# Machine-learning estimates for known or invented materials (not simulated directly)

Task: estimate the ML-r²SCAN+rVV10 with HSE06 band edges result for CaWO4 (001) on top of NaNO3 (10-14).
Answer: barrier height for holes going from CaWO4 to NaNO3 -0.11 eV

Q: What does ML-r2SCAN meta-GGA give for an AlPb electrode on amorphous HfO2, with 4.5 O/nm² at the interface (remark: a learned potential made the glass)?
A: The rigid work of separation is 2.90 J/m^2.